Rough figures, taken from calculations and perturbed at random

When the +5 state of interstitially diffusing P in YF3 (Pnma) (orthorhombic) is calculated with approximate r2SCAN (remark: 1 of the search's elastic bands or relaxations gave no result, which could hide a lower path), the migration enthalpy (along [0 1 0]) is 2.34 eV.
When the Cl_Te-V_Te pair [+3] in ZnTe (F-43m) (zinc-blende) is calculated with approximate r2SCAN (remark: The guest and the vacancy have formal charges of one sign, so they may repel, and be kept together only by the definition; The lowest form's or the saddle's largest moves, in the smaller cell and then in HSE06, add up to over 0.8 Å, so HSE06's value is less sure), the migration barrier (in all three dimensions) is 1.11 eV.
When mobile interstitial Au [+1] in AlN (P63mc) (wurtzite) is calculated with approximate r2SCAN, the energy barrier for diffusion (excluding formation) (within the (0 0 1) plane) is 0.68 eV.
When Al on the B site paired with a B vacancy with charge -3 in cubic BN is calculated with approximate HSE06, the diffusion barrier (in all three dimensions) is 2.71 eV.
When S atom at an interstitial site, q = +2 in Al2O3 (corundum) is calculated with approximate r2SCAN, the hopping barrier for long-range diffusion (in all three dimensions) is 2.26 eV.